Estimated by a model fitted to DFT

4H-SiC, Ga on C's site next to Zn on C's site
functional: surrogate HSE06
binding energy for all-neutral constituents: 1.12 eV

HfO2 in Pca21, Ta_Hf-W_Hf pair
functional: estimated HSE06
stabilization energy of the pair in Ta_Hf(+1) + W_Hf(+1) → Ta_Hf–W_Hf(+2): 0.05 eV